These calculated values have been blurred a little, so none is exact.

The short answer is that the approximate HSE06 (Ansatz, unrelaxed) n-SBH change for P substituting for Si in atomic plane 5 of the interface between amorphous Ti₀.₃₃(Si,Ge)0.67 and Si₀.₅Ge₀.₅ (site 1, coordinated by 1 Ge and 3 Si, sample 4) is -1.1 eV.
For orthorhombic Pd₃S (110) on a cubic MgAl₂O₄ (110) substrate (remark: this method failed a lab check: a barrier's change between two metals on one substrate), the approximate r2SCAN+rVV10 with HSE06 band edges n-type Schottky barrier is about 3.8 eV.
For reference, the approximate r2SCAN (Ansatz, relaxing) average segregation energy per defect for a Σ5(310) grain boundary in Mo with S for its tight atom is -2.52 eV.
With approximate r2SCAN, the impurity energy at the interface relative to the Si interior for O in an interfacial interstitial site of the Ge-on-Si(110) heterostructure (0.8 × 10¹⁴ atoms per square centimeter) is about 0.0 eV.
For Zr migration by the interstitial mechanism in HfO2 (P21/c, monoclinic, charge +4), the barrier to migration in the [1 0 0] direction at the approximate r2SCAN level of theory is about 2.82 eV.
What does approximate r2SCAN with HSE06 band edges give for the n-type Schottky barrier of Er3Si5 on InGaP2(001) (remark: this method failed a lab check: a barrier's change between two contacts on one III–V crystal; this method failed a lab check: a barrier's change between two nitrides or other such compounds on Si or Ge; 4f levels left out)? about -0.02 eV.
At the approximate r2SCAN level, the barrier to migration in the [0 1 0] direction for silver hopping between interstitial positions in orthorhombic YF₃ (q = 0, unpaired electrons: 1) is about 0.98 eV.
For a substitutional S impurity (Ge or Si site) at the Ge-on-Si(110) interface (1.59 × 10¹⁴ atoms per square centimeter), the impurity energy at the interface relative to the Ge interior at the approximate HSE06 level of theory is about 0.06 eV.
